# A fitted model's guesses (not first-principles results)

We ran ML-HSE06+SOC on ZnS0.1875Se0.8125/Al0.25Ga0.75As on InP(001) (remark: this method failed a lab check) and found that its ΔEc (Al0.25Ga0.75As relative to ZnS0.1875Se0.8125) is -0.10 eV.

When the Nb(110)/SnS2 monolayer contact is calculated with ML-r2SCAN+rVV10 with HSE06 band edges (remark: this method failed a lab check), the Schottky barrier height for electrons is 1.06 eV.

We ran ML-r2SCAN+rVV10 on C10H6Br2O (#19) (remark: without LO-TO splitting) and found that its highest optical phonon frequency at Γ is 3127 cm-1.

We ran ML-r2SCAN+rVV10 on (SiO2)0.54(ZrO2)0.31(Li2O)0.149 glass (remark: a learned potential made the glass) and found that its per-atom formation energy is -3.08 eV atom⁻¹.

When the (10-12) surface of Ti4YC3 (#194) is calculated with ML-r2SCAN, the work function Φ is 3.21 eV.

We ran ML-r2SCAN+rVV10 on Sr9V2Ga3Sb5P2 (#12) and found that its predicted band gap Eg is 0.05 eV.

When a N-on-S substitution (N_S) in CaLa4Cu6S10 (#2) is calculated with ML-HSE06 (remark: further charges may be stable), the (-/0) defect level above the top of the valence band is 0.17 eV.

We ran ML-r2SCAN on the (110) surface of Co4Sn (#87) and found that its surface energy per unit area is 1.51 J/m2.

We ran ML-PBEsol on Sc2ZrB4N (#166) and found that its heat of formation is -1.22 eV atom⁻¹.

We ran ML-r2SCAN with HSE06 band edges on LaRh3/InGaAs2(001) (remark: this method failed a lab check) and found that its Schottky barrier height for electrons is -0.25 eV.

We ran ML-r2SCAN+rVV10 on (SiO2)0.907(Nb2O5)0.093 glass (remark: a learned potential made the glass) and found that its per-atom formation energy is -2.95 eV atom⁻¹.

We ran ML-HSE06 on amorphous Si24Ge17Sb5S54 (remark: a learned potential made the glass) and found that its predicted bandgap energy with band tails omitted is 2.54 eV.

When Pm-3m LaAlO3(110) on Pnma Ca2GeO4(101) is calculated with ML-r2SCAN+rVV10 with HSE06 band edges, the ΔEv (LaAlO3 relative to Ca2GeO4) is 0.73 eV.

When the junction between Al0.5625Ga0.4375Sb and MgS0.3125Se0.6875 (substrate: InAs(001)) is calculated with ML-HSE06+SOC (remark: this method failed a lab check), the ΔEc (MgS0.3125Se0.6875 relative to Al0.5625Ga0.4375Sb) is -0.21 eV.

We ran ML-HSE06 on Li15As5Se9S6 (P-1) and found that its high-frequency dielectric constant is 5.39.

We ran ML-r2SCAN+rVV10 on Ge27Sb31Te31Se11 glass (at.%) (remark: a learned potential made the glass) and found that its elastic modulus is 27.4 GPa.